compound & symmetry & method & result \\
\hline
TiAlO₂ & Cmc2₁, #36 & ML-r²SCAN+U & elastic constant C66 58 GPa \\
strontium indium sulfide (SrIn₂S₄) & Fddd, #70 & ML-r²SCAN & r²SCAN energy gap without spin-orbit interaction 2.7 eV \\
Ac₆SbWO₈ & P4/nmm, #129 & ML-r²SCAN & width of the hyperbolic region 0.62 eV \\
Sc₄RaO₇(010) surface & C2/c, #15 & ML-r²SCAN & predicted surface gap 3.5 eV \\